Machine-learning estimates, not calculations

La(111) bonded to B-terminated YB2(0001) (aluminium diboride structure) by ML-estimated r2SCAN+rVV10 (remark: this method has passed no lab check, and failed one on pairs that react) → work of separation 4.7 J/m²
ZrOS(100) on an AgGaS2(101) substrate by ML-estimated r2SCAN+rVV10 → work of separation 1.2 J/m²
LaPt2(110) on a ScB2(0001) substrate by ML-estimated r2SCAN+rVV10 → work of separation 4.1 J/m²
Cs(100) on a FeAl3Si2(100) substrate by ML-estimated r2SCAN+rVV10 → work of separation 0.9 J/m²
bcc W(100) on an IrGe4(0001) substrate by ML-estimated r2SCAN+rVV10 → work of separation 4.5 J/m²
Ta3B2(100) on a NiF2(110) substrate by ML-estimated r2SCAN+rVV10 (remark: this method failed a lab check: work of separation) → work of separation 1.4 J/m²
R-3 SbI3(0001) on P63/mmc Li3As(0001) by ML-estimated r2SCAN+rVV10 → work of separation 0.5 J/m²
La(001) bonded to KCl(001) (rock salt structure) by ML-estimated r2SCAN+rVV10 (remark: this method failed a lab check: a work of adhesion's change between two substrates) → work of separation 0.4 J/m²